| Formula | Symmetry | Case | Theory | Remark | Result |
|---|---|---|---|---|---|
| AlAs/Ge0.6875Si0.3125 heterojunction, (110) orientation, at the in-plane lattice constant of Ge | - | - | ML-HSE06 + SOC | this method failed a lab check | VBO (AlAs − Si0.3125Ge0.6875) -1.02 eV |
| CdZnTe2(110) with an YSi overlayer | - | - | ML-r2SCAN | - | areal energy density of the interface -0.23 J/m2 |
| Ca3Ni2N4O6 | Pnma | V(Ca) (q = 0) defect, Ca-rich | ML-r2SCAN | - | E_f 6.47 eV |
| Cu(001) on LiNbO3(11−20) (lithium niobate structure) | - | - | ML-r²SCAN+rVV10 with HSE06 band edges | - | E_c − E_F at the interface 0.78 eV |
| amorphous SiO2/HfO2 gate stack with 50% Ta–50% V oxide dipole layer | - | - | ML-r2SCAN | a learned potential made the glass; this method failed a lab check; the HfO2 is largely crystalline | gate threshold voltage shift -0.288 V |
| Ta4NiH5 | Pbcm | (010) surface plane | ML-r2SCAN | - | electron work function 4.18 eV |
| CdSnGeO5 | C2/c | (510) surface plane, from the bulk band edges | ML-r2SCAN | - | ionization potential 7.79 eV |
| Na2NiBr6 | Fm-3m | - | ML-r2SCAN | without LO-TO splitting | highest-frequency Γ mode without LO–TO splitting 265 cm^-1 |
| Ni2Si | Pa-3 | (100) surface | ML-RPBE | - | RPBE ΔE_ads(*H) -0.21 eV |
| Ba4Ca2Pt3W2 | Pmma | - | ML-PBEsol | - | shear modulus G 13.9 GPa |
| Zr4H10O6Zn | R-3 | - | ML-r²SCAN+rVV10 | - | effective mass of a hole (m*_h) 2.45 m_0 |
| CsTbS2 | R-3m | Tb(i) defect, in the growth that favours it most | ML-r²SCAN+rVV10 with HSE06 band edges | further charges may be stable | defect formation energy at mid-gap 1.46 eV |